Estimated by a model fitted to DFT

Task: estimate the ML-r2SCAN result for interstitial Mn atoms, q = 0 in HfZrO4 (ordered ferroelectric).
Answer: kinetic barrier to long-range diffusion 1.8 eV

Task: estimate the estimated r2SCAN result for Co atom at an interstitial site in charge state +3 in HfSiO4 (zircon-type).
Answer: migration barrier 1.08 eV

Q: What does surrogate r2SCAN give for Ga migration by the vacancy mechanism in TaC (Fm-3m) (rock-salt, on Ta's site, paired with a vacancy of Ta)?
A: The migration barrier is 4.7 eV.

Task: estimate the ML-predicted HSE06 result for Cr(i) with charge +2 in zinc-blende InP.
Answer: diffusion barrier 0.99 eV